Surrogate-model predictions

1. diamond cubic Si in Fd-3m, Pt on the Si sublattice and the Re_Si substitutional defect side by side: ML-estimated HSE06 (remark: shallow levels aren't counted) +2/+1 level, VBM-referenced 0.44 eV
2. α-quartz SiO2, Al_Si-I_O pair: ML-estimated HSE06 (remark: shallow levels aren't counted) ε(0/-1) − E_V 7.23 eV
3. α-Al2O3, Na substituting for Al paired with substitutional Sn on the Al sublattice: estimated HSE06 (remark: shallow levels aren't counted) transition level above valence band (-1/-3) 6.63 eV
4. cubic GaAs, In_Ga-Na_Ga complex: ML-estimated HSE06 (remark: shallow levels aren't counted) 0/-1 thermodynamic level (from VBM) 0.15 eV
5. bulk 2H-MoS2, Ti on Mo's site next to interstitial Co: ML-predicted HSE06 (remark: shallow levels aren't counted) 0/-1 charge-state transition energy above the VBM 0.22 eV
6. monoclinic HfO2, interstitial N adjacent to a single Cu interstitial: surrogate HSE06 (remark: shallow levels aren't counted) transition level above valence band (+3/+2) 1.9 eV
7. bulk hexagonal BN, Ga substituting for N next to Zr replacing a B atom: surrogate HSE06 (remark: shallow levels aren't counted) transition level above valence band (+3/+2) 0.49 eV
8. wurtzite AlN in P63mc, Sn in place of one Al atom beside a Ga atom occupying an Al site: surrogate HSE06 (remark: shallow levels aren't counted) transition level above valence band (+1/-1) 4.49 eV
9. anatase (TiO2), Ag on the Ti site next to a V_O vacancy: ML-HSE06 (remark: shallow levels aren't counted) position of the +2/+1 level above the VBM 0.96 eV
10. β-Ga2O3 in C2/m, S_O-Cu_i pair: ML-predicted HSE06 (remark: shallow levels aren't counted) transition level above valence band (+4/+2) 1 eV
11. m-ZrO2, interstitial O atom and substitutional Y on the Zr site on neighbouring sites: ML-HSE06 (remark: shallow levels aren't counted) transition level above valence band (-1/-3) 2.65 eV
12. zinc-blende GaP, interstitial C in the first coordination shell of Be occupying one Ga site: ML-predicted HSE06 (remark: shallow levels aren't counted) -1/-2 charge-state transition energy above the VBM 2.11 eV
13. hexagonal La2O3, H at an interstitial site immediately neighbouring an interstitial Mn atom: ML-predicted HSE06 (remark: shallow levels aren't counted) transition level above valence band (+3/+2) 2.47 eV
14. rock-salt MgO, C_Mg-Ti_Mg pair: ML-predicted HSE06 (remark: shallow levels aren't counted) thermodynamic charge transition level (+1/0) from the valence band 4.55 eV
15. Hf0.5Zr0.5O2 in hafnia's polar orthorhombic form, with Hf and Zr in alternate (001) planes, nearest-neighbor pair of a N_i interstitial and an As_O substitution: ML-predicted HSE06 (remark: shallow levels aren't counted) transition level for +8/+6 relative to the VBM 0.77 eV
16. 4H-SiC, complex of one Mn atom in an interstitial position and a single Na interstitial at nearest-neighbour separation: ML-predicted HSE06 (remark: shallow levels aren't counted) E(+3/+2) − E_VBM 0.54 eV
17. wurtzite GaN, Ba atom occupying a Ga site paired with substitutional Ta on the Ga sublattice: estimated HSE06 (remark: shallow levels aren't counted) position of the +1/0 level above the VBM 3.01 eV
18. fluorite CaF2, complex of Si on the Ca site and a Mn_i interstitial: estimated HSE06 (remark: shallow levels aren't counted) transition level for +2/+1 relative to the VBM 6.05 eV
19. orthorhombic Si2N2O, Te on N's site next to interstitial Cl: estimated HSE06 (remark: shallow levels aren't counted) thermodynamic charge transition level (+2/+1) from the valence band 1.3 eV
20. rutile SnO2, nearest-neighbor pair of antimony on the tin site and cadmium at a tin site: ML-HSE06 (remark: shallow levels aren't counted) 0/-1 level, VBM-referenced 0.88 eV
21. rutile GeO2, interstitial Cu next to interstitial Li: ML-estimated HSE06 (remark: shallow levels aren't counted) transition level above valence band (+2/+1) 3.28 eV
22. zinc-blende InP, single P atom replacing In directly beside Ga at a site normally held by In: surrogate HSE06 (remark: shallow levels aren't counted) +2/+1 ionization level above the VBM 0.95 eV
23. diamond (C), C monovacancy paired with the Cr interstitial at nearest-neighbour distance: surrogate HSE06 (remark: shallow levels aren't counted) location of ε(+1/0) above the valence band edge 1.67 eV
24. zinc-blende ZnSe, As on the Zn sublattice in the first coordination shell of Al at a site normally held by Zn: ML-HSE06 (remark: shallow levels aren't counted) +2/+1 thermodynamic level (from VBM) 1.3 eV